Approximate values: calculated results with some random noise added.

Using approximate r2SCAN meta-GGA, we find that the segregation energy (from the interior of In0.5Al0.5As) for Sn_Al or Sn_In at the In0.5Al0.5As/InP(001) interface (0.72×10¹⁴ cm⁻²) is about -0.03 eV.
When Bi replacing N at the interface between In0.25Ga0.75N and the GaN(0001) substrate (2.85×10¹⁴ cm⁻²) is treated with approximate HSE06 hybrid DFT, the segregation energy (from the interior of GaN) is about -0.66 eV.
Going by approximate r2SCAN meta-GGA, the segregation energy (from the interior of In0.5Al0.5As) for scandium incorporated on aluminum, gallium or indium sites at the interface between In0.5Al0.5As and the In0.5Ga0.5As(001) substrate (0.72×10¹⁴ cm⁻²) should be about -0.03 eV.
System: Te in place of As at the interface of Al0.25Ga0.75As on GaAs(001) (1.56×10¹⁴ per cm²); functional: approximate r2SCAN meta-GGA; segregation energy (from the interior of Al0.25Ga0.75As): about -0.1 eV.
Q: What is the approximate r2SCAN meta-GGA segregation energy (from the interior of Si) for Pb substituting for Si at the interface between GaP and the Si(001) substrate (0.84×10¹⁴ cm⁻²)? A: about -0.06 eV.
The approximate HSE06 hybrid DFT number for the segregation energy (from the interior of GaAs) of interstitial O at the GaAs/Ge(110) interface (1.46×10¹⁴ cm⁻²) is about -0.7 eV.
Approximate r2SCAN meta-GGA predicts the segregation energy (from the interior of Al0.25Ga0.75N) for Si in place of Al or Ga at the interface of Al0.25Ga0.75N on GaN(0001) (0.95×10¹⁴ per cm²) to be about -0.06 eV.
The entry for In in place of Ge or Si at the interface of Ge on Si(001) (1.69×10¹⁴ per cm²) records the approximate HSE06 hybrid DFT segregation energy (from the interior of Ge) as about 0.08 eV.
Question: For Zn in place of Ge or Si at the interface of Si0.5Ge0.5 on Si(110) (1.19×10¹⁴ per cm²) (remark: the alloy is an ordered stand-in), what is the segregation energy (from the interior of Si0.5Ge0.5) in approximate HSE06 hybrid DFT? Answer: 0.0 eV.
The entry for Mg_Al or Mg_Ga at the Al0.5Ga0.5As/GaAs(001) interface (1.56×10¹⁴ cm⁻²) records the approximate r2SCAN meta-GGA segregation energy (from the interior of Al0.5Ga0.5As) as 0.03 eV.
The approximate r2SCAN meta-GGA result for the segregation energy (from the interior of Si) of Li as an interstitial at the interface of Ge on Si(110) (1.59×10¹⁴ per cm²) is about -0.06 eV.
With the approximate r2SCAN meta-GGA functional, the segregation energy (from the interior of In0.25Ga0.75N) for Zn in place of Ga or In at the interface of In0.25Ga0.75N on GaN(0001) (2.85×10¹⁴ per cm²) works out to about 0.15 eV.
Density functional theory with approximate r2SCAN meta-GGA puts the segregation energy (from the interior of In0.5Ga0.5As) for zinc incorporated on aluminum, gallium or indium sites at the interface between In0.5Al0.5As and the In0.5Ga0.5As(001) substrate (1.44×10¹⁴ cm⁻²) at -0.01 eV.
The value we adopt for the approximate r2SCAN meta-GGA segregation energy (from the interior of In0.5Al0.5P) of cadmium incorporated on aluminum, gallium or indium sites at the interface between In0.5Al0.5P and the In0.5Ga0.5P(001) substrate (1.55×10¹⁴ cm⁻²) is about -0.1 eV.
System: interstitial sodium at the interface of germanium grown on (110)-oriented silicon (0.8×10¹⁴ cm⁻²); functional: approximate r2SCAN meta-GGA; segregation energy (from the interior of Si): -0.5 eV.
At the approximate HSE06 hybrid DFT level, the segregation energy (from the interior of InP) for Zn_Al or Zn_In at the In0.5Al0.5As/InP(001) interface (1.43×10¹⁴ cm⁻²) is -0.14 eV.
